Machine-learning estimates, not calculations

Within estimated r2SCAN+rVV10, Fm-3m YH2(111) on R-3c TeO3(0001) (remark: this method failed a lab check: work of separation) is found to have a work of separation per unit area of 6.3 J m⁻².
Within estimated r2SCAN+rVV10, Nd<sub>2</sub>O<sub>2</sub>S(0001) covered by YAg(111) (remark: this method failed a lab check: work of separation) is found to have a work of separation per unit area of 1.4 J m⁻².
Within estimated r2SCAN+rVV10, Ta<sub>2</sub>Ni(110) covered by As(0001) is found to have a work of separation per unit area of 3.3 J m⁻².
Pd<sub>3</sub>Te<sub>2</sub>(010) covered by Ag<sub>3</sub>Sn(100) was studied in estimated r2SCAN+rVV10, where its work of separation per unit area equals 1.7 J m⁻².
Within estimated r2SCAN+rVV10, TiSi<sub>2</sub>(001) [Cmcm] covered by Pd<sub>2</sub>Si(10-10) is found to have a work of separation per unit area of 3.1 J m⁻².
Within estimated r2SCAN+rVV10, Ag<sub>2</sub>ZnSnS<sub>4</sub>(001) covered by Al(100) (remark: this method failed a lab check: work of separation) is found to have a work of separation per unit area of 1 J m⁻².
Within estimated r2SCAN+rVV10, Gd<sub>2</sub>BiO<sub>2</sub>(001) covered by HoTl(111) is found to have a work of separation per unit area of 2.3 J m⁻².
Within estimated r2SCAN+rVV10, TaSb<sub>2</sub>(10-1) covered by V<sub>3</sub>Ge(100) is found to have a work of separation per unit area of 2.3 J m⁻².
Within estimated r2SCAN+rVV10, cubic CuI(100) covered by Sr<sub>2</sub>In<sub>2</sub>O<sub>5</sub>(100) is found to have a work of separation per unit area of 1.7 J m⁻².
Within estimated r2SCAN+rVV10, ThO<sub>2</sub>(111) covered by Ru(10-10) (remark: this method failed a lab check: work of separation) is found to have a work of separation per unit area of 1.6 J m⁻².
Pm-3m CoAl(110) on P6/mmm ThNi2(10-11) was studied in estimated r2SCAN+rVV10, where its work of separation per unit area equals 3.2 J m⁻².
Fm-3m Cu(111) on Pnnm NiSb2(010) was studied in estimated r2SCAN+rVV10, where its work of separation per unit area equals 1.8 J m⁻².
Within estimated r2SCAN+rVV10, YMg(110) covered by Ba<sub>3</sub>SnO(100) is found to have a work of separation per unit area of 1.4 J m⁻².
Within estimated r2SCAN+rVV10, SnS<sub>2</sub>(0001) covered by Bi<sub>2</sub>Te<sub>3</sub>(0001) is found to have a work of separation per unit area of 0.2 J m⁻².
Pd(001) deposited on YSi(111) was studied in estimated r2SCAN+rVV10 (remark: this method has passed no lab check, and failed one on pairs that react), where its interface separation energy equals 3.9 J m⁻².
Within estimated r2SCAN+rVV10, FeS<sub>2</sub>(100) covered by Cu<sub>2</sub>ZnSnS<sub>4</sub>(100) is found to have a work of separation per unit area of 0.9 J m⁻².
Within estimated r2SCAN+rVV10, KYS<sub>2</sub>(10-14) covered by Y<sub>2</sub>C<sub>3</sub>(110) (remark: this method failed a lab check: work of separation) is found to have a work of separation per unit area of 1.1 J m⁻².
Cu<sub>6</sub>Sn<sub>5</sub>(110) covered by YNi<sub>2</sub>(111) was studied in estimated r2SCAN+rVV10, where its work of separation per unit area equals 3 J m⁻².
Within estimated r2SCAN+rVV10, SrMnO<sub>3</sub>(110) covered by ZrRh<sub>3</sub>(110) (remark: this method failed a lab check: work of separation) is found to have a work of separation per unit area of 2.9 J m⁻².
Within estimated r2SCAN+rVV10, Ca<sub>2</sub>PI(10-14) covered by LaNi<sub>2</sub>(110) (remark: this method failed a lab check: work of separation) is found to have a work of separation per unit area of 1 J m⁻².
Within estimated r2SCAN+rVV10, Co<sub>2</sub>MnGe(100) covered by SrHg(111) is found to have a work of separation per unit area of 2.4 J m⁻².
Within estimated r2SCAN+rVV10, SrMnO<sub>3</sub>(111) covered by TiSb<sub>2</sub>(112) (remark: this method failed a lab check: work of separation) is found to have a work of separation per unit area of 2.5 J m⁻².
Within estimated r2SCAN+rVV10, LiI(110) covered by Mo<sub>5</sub>Si<sub>3</sub>(110) (remark: this method failed a lab check: work of separation) is found to have a work of separation per unit area of 0.8 J m⁻².
Zn(0001) on Al-ended Ta2AlC(0001) (211 MAX structure) was studied in estimated r2SCAN+rVV10 (remark: this method has passed no lab check, and failed one on pairs that react), where its interface separation energy equals 2 J m⁻².